Estimated by a model fitted to DFT

monoclinic ZrO2 (space group P21/c), complex of gallium in place of one zirconium atom and tungsten on the zirconium site / estimated HSE06 / charge-neutral pair binding energy: 3.14 eV
crystalline InGaZnO4, with Ga and Zn ordered in rows, 1NN complex of the Ti-on-In substitution with a vacancy left by a missing Ga atom / surrogate HSE06 / neutral-state association energy: 1.7 eV
zinc-blende GaAs, complex of scandium replacing a gallium atom and a zinc atom occupying a gallium site / ML-predicted HSE06 / neutral complex dissociation energy: 0.01 eV
α-Al2O3, first-neighbour pair formed by the Lu_Al substitutional defect and a single F atom replacing O / ML-estimated HSE06 / binding energy (positive if they attract) (F_O(+1) + Lu_Al(0) → F_O–Lu_Al(+1)): 0.22 eV
monoclinic HfO2, complex of C at an O site and Mn at a Hf site / estimated HSE06 / neutral binding energy: 3.71 eV
3C-SiC, single Al atom replacing C directly beside Bi on the C sublattice / surrogate HSE06 / reaction energy gain for Al_C(+1) + Bi_C(+1) → Al_C–Bi_C(+2): 0.47 eV
wurtzite AlN, Mn on Al's site next to interstitial H / ML-estimated HSE06 / complex binding energy for total charge +2: -0.3 eV
β-Ga2O3, P on Ga's site next to interstitial Co / ML-predicted HSE06 / stabilization energy of the pair in P_Ga(+2) + Co_i(+2) → P_Ga–Co_i(+4): -1.27 eV
silicon, Cl interstitial immediately neighbouring Mg substituting for Si / ML-HSE06 / binding energy (positive if they attract) (Fermi level at the valence band's top): 1.44 eV
wurtzite ZnO, Co_i-Cu_i pair / ML-HSE06 / binding energy (positive if they attract) (Co_i(+2) + Cu_i(+1) → Co_i–Cu_i(+3)): -0.75 eV
Si2N2O (space group Cmc21), Na at a site normally held by Si and one Se atom in place of a host O atom on neighbouring sites / ML-HSE06 / pair binding energy (Na_Si(+1) + Se_O(+2) → Na_Si–Se_O(+3)): 5.11 eV
wurtzite GaN, nearest-neighbor pair of a Fe atom at an interstitial site and substitutional Ca on the Ga sublattice / ML-HSE06 / fixed-charge binding energy for Ca_Ga(-1) + Fe_i(+2) → Ca_Ga–Fe_i(+1): 1.47 eV